compound & space group & method & result \\
\hline
N₃F₄ & #60 & ML-r2SCAN with spin–orbit coupling & r2SCAN E_g w/ SOC 3.57 eV \\
SrBi₂O₄(100)/Ag₂SeO₄(001) & - & ML-r2SCAN+rVV10 & interface dipole (ID) -1.63 eV \\